Machine-learning estimates, not calculations

Formula & Space group & Case & Method & Remark & Result \\
\hline
hexagonal GeO2 & - & Zr substituting for Ge in the first coordination shell of Nb substituting for Ge & ML-estimated HSE06 & shallow levels aren't counted & +1/0 level, VBM-referenced 4.5 eV \\
silicon & - & Mg on Si's site next to interstitial Cr & ML-estimated HSE06 & - & association energy for Mg_Si(-2) + Cr_i(+1) → Mg_Si–Cr_i(-1) 1.28 eV \\
cubic BAs & - & complex of a Cu_B substitution and sulfur substituting for arsenic & ML-estimated HSE06 & - & binding energy (positive if they attract) (between neutral defects) 2.8 eV \\
Hf0.5Zr0.5O2 in hafnia's polar orthorhombic form, with Hf and Zr in alternate (001) planes & - & Ti_Hf-W_Zr pair & ML-HSE06 & shallow levels aren't counted & -1/-2 charge-state transition energy above the VBM 4.84 eV \\
polar orthorhombic HfO2 & - & sodium substituting for hafnium paired with an oxygen atom at an interstitial site & ML-HSE06 & - & binding energy (positive if they attract) (Na_Hf(-3) + O_i(0) → Na_Hf–O_i(-3)) 0.78 eV \\
wurtzite AlN & - & nearest-neighbor pair of phosphorus substituting for aluminum and beryllium replacing an aluminum atom & surrogate HSE06 & shallow levels aren't counted & transition level for +1/-1 relative to the VBM 4.4 eV \\
3C-SiC & - & Re(i) in charge state +1 & ML-predicted HSE06 & - & migration barrier 2.43 eV \\
TaC & - & In_C with a neighbouring V_C, rock-salt & ML-r2SCAN & - & migration barrier 4.81 eV \\
bulk 2H-WS2 & - & Re substituting for W next to Mg substituting for W & surrogate HSE06 & shallow levels aren't counted & -1/-2 level, VBM-referenced 0.61 eV \\
bixbyite In2O3 & - & one C atom in place of a host O atom adjacent to the O_i defect & ML-estimated HSE06 & shallow levels aren't counted & position of the +5/+4 level above the VBM 0.57 eV \\
bulk hexagonal BN & - & lutetium replacing a boron atom next to interstitial beryllium & ML-predicted HSE06 & - & complex binding energy, Lu_B(0) + Be_i(0) → Lu_B–Be_i(0) 1.36 eV \\
LiTaO3 & R3c & Ge migration by the interstitial mechanism, rhombohedral, charge +2 & ML-predicted r2SCAN & - & rate-limiting migration barrier 1.49 eV \\
α-quartz SiO2 & - & complex of one Sc atom in place of a host Si atom and B substituting for Si at nearest-neighbour separation & ML-predicted HSE06 & shallow levels aren't counted & -1/-2 thermodynamic level (from VBM) 3.65 eV \\
beta-Ga2O3 & C2/m & Mg_Ga substitution paired with a N atom at an interstitial site & surrogate HSE06 & - & binding energy for Mg_Ga(-1) + N_i(-1) → Mg_Ga–N_i(-2) -0.22 eV \\
wurtzite GaN & P63mc & Na-on-Ga substitution immediately neighbouring the Fe-on-Ga substitution & ML-predicted HSE06 & - & binding energy (Fermi level at mid-gap) 0.13 eV \\
hexagonal La2O3 & P-3m1 & one P atom in place of a host La atom adjacent to the C interstitial & ML-HSE06 & - & binding energy (positive if they attract) (between neutral defects) 3.08 eV \\
hafnon, HfSiO4 & - & nearest-neighbour pair of P occupying one Si site and Na occupying one Hf site & ML-HSE06 & - & binding energy with pair and constituents neutral 6.63 eV \\
diamond (C) & - & extra N atom between lattice sites as a nearest neighbour of substitutional B on the C site & surrogate HSE06 & - & binding energy for all-neutral constituents 3.34 eV \\
2H-WSe2 & P63/mmc & complex of a Sc atom occupying a W site and an extra, interstitial N atom & ML-predicted HSE06 & shallow levels aren't counted & transition level above valence band (0/-1) 0.92 eV \\
bixbyite Y2O3 & - & +1 state of As on O moving with a neighbouring V_O & surrogate HSE06 & - & energy barrier for diffusion (excluding formation) 2.22 eV \\
diamond-cubic Ge & Fd-3m & complex of a single Li atom replacing Ge and an extra H atom between lattice sites at nearest-neighbour separation & ML-predicted HSE06 & - & binding energy (attraction positive) for Li_Ge(-1) + H_i(+1) → Li_Ge–H_i(0) 1.34 eV \\
rutile SnO2 & - & Sb_Sn-O_i complex & estimated HSE06 & shallow levels aren't counted & +2/+1 charge-state transition energy above the VBM 0.33 eV \\
anatase TiO2 & - & Li_i defect and substitutional Mg on the Ti site on neighbouring sites & surrogate HSE06 & - & binding energy (positive if they attract) (between neutral defects) 2.6 eV \\
θ-Al2O3 & - & Ca_Al-Sc_Al complex & ML-predicted HSE06 & - & binding energy (positive if they attract) (Ca_Al(-1) + Sc_Al(0) → Ca_Al–Sc_Al(-1)) 0.03 eV \\
molybdenite (MoS2) & P63/mmc & 1NN complex of N substituting for S with Sc on the Mo sublattice & estimated HSE06 & - & binding energy associated with N_S(0) + Sc_Mo(-1) + h⁺ → N_S–Sc_Mo(0) 0.59 eV \\
monoclinic ZrO2 & - & nearest-neighbour configuration of Cl at a site normally held by O and the Fe_i defect & ML-predicted HSE06 & - & binding energy (positive if they attract) (Cl_O(-1) + Fe_i(-1) → Cl_O–Fe_i(-2)) 0.64 eV \\
zinc-blende SiGe & #216 & boron replacing silicon neighboring vanadium at an interstitial site, an ordered alloy & surrogate HSE & - & binding energy of the complex (positive if bound) for neutral defects 1.46 eV \\
rock-salt MgO & - & lanthanum replacing a magnesium atom paired with a vacant magnesium site & ML-estimated HSE06 & shallow levels aren't counted & distance of the +1/0 level below the conduction band 6.03 eV \\
ZnTe & F-43m & Y_Zn–V_Zn complex, q = -1, zinc-blende & ML-predicted r2SCAN & - & kinetic barrier to long-range diffusion 1.47 eV \\
Pt & Fm-3m & Pt-site K with an adjacent Pt vacancy, fcc & ML-r2SCAN & - & hopping barrier for long-range diffusion 1.94 eV \\
zincite (ZnO) & - & Ag on Zn's site next to Se on O's site & ML-predicted HSE06 & - & complex binding energy with E_F at the valence band's top 1.29 eV \\
SnO & P4/nmm & S hopping via vacancies, tetragonal, on O's site, paired with a vacancy of O, charge +2 & surrogate r2SCAN & - & migration barrier 1.49 eV \\